ML estimates for materials that may not exist.

Compound	Symmetry	System	Theory	Remark	Result
Sb	R-3m	dilute Ag solute	ML-r²SCAN+rVV10	-	heat of solution from its element 0.87 eV
Ti3Cr2B2(101) surface	Cmmm	-	ML-r2SCAN	-	surface energy 2.50 J/m²
hexagonal Dy2O3	-	Dy-site Cr	ML-DD-RSH-CAM	further charges may be stable; 4f levels left out	transition level above valence band (+1/0) 1.74 eV
HfTi5O4(001) surface	C2/m	-	ML-r2SCAN	-	surface energy 1.81 J/m²
Cu3Ga3Te4Se2	C2	Cu-on-Ga antisite	ML-r²SCAN+rVV10 with HSE06 band edges	further charges may be stable	transition level above valence band (0/-1) 0.05 eV
Rh3F2Pt3	C2/m	-	ML-r2SCAN	-	plasma frequency 3.68 eV
BaPaNb3O7F8	Pm	-	ML-r2SCAN	-	hole mass 3.8 m_e
CsNaSb	R-3m	-	ML-r²SCAN+rVV10	-	bulk modulus 15.9 GPa
BaRhPdSb2	P4/nmm	-	ML-r2SCAN	-	plasma frequency 3.97 eV
La2O3	C2/m	O vacancy	ML-HSE06	further charges may be stable	transition level above valence band (+1/0) 4.38 eV
(TiO2)0.83(Nb2O5)0.111(La2O3)0.058 glass	-	-	ML-r²SCAN+rVV10	a learned potential made the glass	formation energy -3.28 eV/atom
Na7NdMg2HgTeO12	C2	-	ML-r2SCAN	-	mean lattice thermal conductivity with one isotope of each element at 300 K by the Boltzmann equation in r2SCAN 2.16 W/(m K)